Estimates only: a machine-learned model predicted what each named method would give, and no value below is a calculation or measurement. Some random noise has been added.

For one nitrogen atom in an interstitial position at the buried interface of Ni4B3 (relaxed from COD 1510942)-covered Si (100) (remark: an idealized interface), the dopant segregation energy (positive if the dopant prefers the semiconductor interior to every interface site) expected from ML-predicted DFT-r2SCAN is about -1.75 eV.
Entry for one manganese atom in an interstitial position at the interface of Pt2Sn3 on Si (110) (remark: an idealized interface): ML-predicted DFT-r2SCAN segregation energy per dopant atom = -1.3 eV.
The ML-predicted DFT-r2SCAN functional places the segregation energy (best interface site versus semiconductor bulk, negative values favour pile-up) for arsenic substituting for Si at the interface of Si (110) with an overlayer of TaGe2 (CrSi2 type) (remark: an idealized interface) at -0.9 eV.
In the ML-predicted DFT-r2SCAN description of one tantalum atom in an interstitial position at the Mo3Ge (A15)/SiGe (110) interface (remark: an idealized interface), the segregation energy per atom (most stable interface position minus a position inside the semiconductor) is -3.1 eV.
Entry for substitutional antimony at the interface of Si (100) with an overlayer of Hf5Ge3 (Mn5Si3 type) (remark: an idealized interface): ML-predicted DFT-r2SCAN minimum segregation energy (interface minus semiconductor interior, at the most favourable site) = about -1.0 eV.
